Surrogate-model predictions

Compound  Method  Remark  Work of separation [J/m²]
P6/mmm LaCu2(0001) on I41/amd CaCrO4(100)  ML-r2SCAN+rVV10  this method failed a lab check: work of separation  2.93
BeSe(110)/BaF$_{2}$(110) junction  ML-r2SCAN+rVV10  -  0.28